Estimates from a network trained on simulations for possibly hypothetical materials:

compound	space group	case	functional	remark	result
BaTiO3	Pm-3m	Ba migration by the interstitial mechanism, charge: 2, path: the easiest	ML-HSE06 on a learned potential's paths	-	migration barrier Em 0.42 eV
KLuW2O8	C2/c	-	ML-r²SCAN	-	total (electronic + ionic) dielectric constant 13.3
largely disordered Al3Mg on amorphous HfO2	-	-	ML-r²SCAN	a learned potential made the glass; this method failed a lab check	gate electrode EWF 3.42 eV
tetragonal MgSb2O6(100)/cubic Li3Sb(110) heterointerface	-	-	ML-r2SCAN+rVV10 with HSE06 band edges	-	valence band lineup (MgSb2O6 measured from Li3Sb) -3.42 eV
HgTe(10-12) slab	P-3m1, No. 164	-	ML-r2SCAN+rVV10	-	γ_surf 0.25 J m⁻²
amorphous Si0.67Al0.23Ta0.1O1.93	-	-	ML-r²SCAN	a learned potential made the glass	predicted Eg including tail states 4.02 eV
Mo2WO6	P42/mnm	-	ML-r2SCAN+U+rVV10	without LO-TO splitting	highest-frequency Γ mode without LO–TO splitting 812 cm-1
Pb(111) on MgWO4(010) (wolframite structure)	-	-	ML-r2SCAN+rVV10 with HSE06 band edges	-	Schottky barrier height for electrons 0.79 eV
Re2Ge7B6O27	Cm, No. 8	-	ML-r2SCANh	-	optical permittivity ε_opt 3.44
TiRu4Sn6	I-42m, No. 121	-	ML-r²SCAN	-	enthalpy of formation -0.18 eV per atom
Ca2Zn3InGa4	P-4m2, No. 115	-	ML-r²SCAN	-	predicted band-gap energy 0.00 eV
NiRh3Si4	R3, No. 146	-	ML-r²SCAN	-	ρ(300 K) 52 micro-ohm cm
single-layer antimonene in contact with AuAl2(111)	-	-	ML-r2SCAN+rVV10	-	unrelaxed work of separation W_sep 0.87 J m⁻²
Zn4RaSe5	P-4m2, No. 115	-	ML-r²SCAN	-	valence-band hole effective mass 0.83 m_e
LaYN2(101) slab	Pmmn, No. 59	-	ML-r²SCAN	-	WF 2.39 eV
Mg2TaMoO6	C2/m	-	ML-r2SCAN+U and HSE06	-	optical permittivity ε_opt 4.41
InTeCl	C2/m, No. 12	temperature: 300	ML-r2SCAN+rVV10	-	isotropic average of the lattice thermal conductivity tensor at 300 K without isotopic disorder (phonon Boltzmann equation, r2SCAN meta-GGA) 1.61 W/m-K
YSe4Sn	F-43m	-	ML-r²SCAN	-	predicted band-gap energy 0.00 eV
amorphous Al37La36Ta16Sb11 oxide	-	-	ML-r²SCAN	a learned potential made the glass	predicted Eg including tail states 3.98 eV
K3CeBi2S6	C2/m, No. 12	-	ML-r2SCAN+rVV10	-	K0 44.0 GPa
MgZn2Ir3Pt4	R-3m, No. 166	-	ML-r²SCAN	-	enthalpy of formation -0.31 eV per atom
Ca4InGaB2Pd2	P-6m2, No. 187	-	ML-r²SCAN	-	predicted band-gap energy 0.00 eV
crystalline Ta3Ru on top of amorphous Al2O3	-	-	ML-r²SCAN	a learned potential made the glass	unrelaxed work of separation 3.12 J m⁻²
Cu2O	Fm-3m, No. 225	-	ML-r²SCAN	-	total (electronic + ionic) dielectric constant 9.8
Mg3Nb2Zn3CuIr3	P-1, No. 2	-	ML-r²SCAN	-	predicted band-gap energy 0.00 eV
SiN2	Pa-3, No. 205	O dopant on a N site	ML-HSE	further charges may be stable	transition level ε(1-/0) measured from the VBM 2.44 eV
GdSi on AlGaN2(000-1)	-	-	ML-r2SCAN with HSE06 band edges	this method failed a lab check; 4f levels left out	Schottky barrier height for electrons 1.80 eV
ScNiGa2 deposited on c-BN(001)	-	-	ML-r2SCAN with HSE06 band edges	this method failed a lab check	Schottky barrier height for electrons 3.13 eV
CoGa2SnO6	R3, No. 146	-	ML-r2SCAN+U and HSE06	-	optical permittivity ε_opt 4.02
Pt(111) on NbC(001) (rock salt structure)	-	-	ML-r2SCAN+rVV10	this method failed a lab check	work of separation W_sep 3.26 J m⁻²
V5Si3 deposited on AlN(000-1)	-	-	ML-r²SCAN	-	interfacial energy γ 3.00 J m⁻²
LaHg2Sn	R3	-	ML-r²SCAN	-	enthalpy of formation -0.52 eV per atom